According to ML-r2SCAN meta-GGA, crystalline W3TiN4 on amorphous HfO2 with 2 O/nm² between them (remark: a learned potential made the glass; this method failed a lab check) has an effective work function of 4.20 eV.
At the ML-r2SCAN meta-GGA level, a CrIr/a-ZrO<sub>2</sub> gate stack (remark: a learned potential made the glass; this method failed a lab check) shows an effective work function of 4.44 eV.
According to ML-r2SCAN meta-GGA, a crystalline Ru<sub>3</sub>Ir/a-ZrO<sub>2</sub> gate stack (remark: a learned potential made the glass; this method failed a lab check) has an effective work function of 4.67 eV.
At the ML-r2SCAN meta-GGA level, crystalline BaZr on amorphous HfO2 (remark: a learned potential made the glass; this method failed a lab check) shows an effective work function of 3.28 eV.
According to ML-r2SCAN meta-GGA, a crystalline HfBeN<sub>2</sub>/a-Al<sub>2</sub>O<sub>3</sub> gate stack, with 2 interfacial O atoms per nm² (remark: a learned potential made the glass; this method failed a lab check) has an effective work function of 4.05 eV.
At the ML-r2SCAN meta-GGA level, a SiY/a-ZrO<sub>2</sub> gate stack (remark: a learned potential made the glass; this method failed a lab check) shows an effective work function of 3.59 eV.
According to ML-r2SCAN meta-GGA, a RuNb/a-HfSiO<sub>4</sub> gate stack (remark: a learned potential made the glass; this method failed a lab check) has an effective work function of 4.22 eV.
At the ML-r2SCAN meta-GGA level, a Sb<sub>3</sub>Pt/a-Al<sub>2</sub>O<sub>3</sub> gate stack, with 4.5 interfacial O atoms per nm² (remark: a learned potential made the glass; this method failed a lab check) shows an effective work function of 5.32 eV.
At the ML-r2SCAN meta-GGA level, an Au<sub>3</sub>Nb/a-ZrO<sub>2</sub> gate stack (remark: a learned potential made the glass; this method failed a lab check) shows an effective work function of 4.53 eV.
According to ML-r2SCAN meta-GGA, a crystalline Mo<sub>3</sub>V/a-ZrO<sub>2</sub> gate stack, with 4.5 interfacial O atoms per nm² (remark: a learned potential made the glass; this method failed a lab check) has an effective work function of 4.08 eV.
At the ML-r2SCAN meta-GGA level, a CdTi/a-Al<sub>2</sub>O<sub>3</sub> gate stack, with 2 interfacial O atoms per nm² (remark: a learned potential made the glass; this method failed a lab check) shows an effective work function of 3.82 eV.
At the ML-r2SCAN meta-GGA level, NbTa on amorphous HfSiO4 (remark: a learned potential made the glass; this method failed a lab check) shows an effective work function of 4.10 eV.
At the ML-r2SCAN meta-GGA level, CdMg on amorphous HfSiO4 (remark: a learned potential made the glass; this method failed a lab check) shows an effective work function of 3.67 eV.
At the ML-r2SCAN meta-GGA level, OsNb on amorphous Al2O3 (remark: a learned potential made the glass; this method failed a lab check) shows an effective work function of 3.97 eV.
According to ML-r2SCAN meta-GGA, a largely disordered TaMg/a-ZrO<sub>2</sub> gate stack, with 4.5 interfacial O atoms per nm² (remark: a learned potential made the glass; this method failed a lab check) has an effective work function of 3.50 eV.
According to ML-r2SCAN meta-GGA, a crystalline Nb<sub>3</sub>RhN<sub>4</sub>/a-Al<sub>2</sub>O<sub>3</sub> gate stack, with 7 interfacial O atoms per nm² (remark: a learned potential made the glass; this method failed a lab check) has an effective work function of 5.98 eV.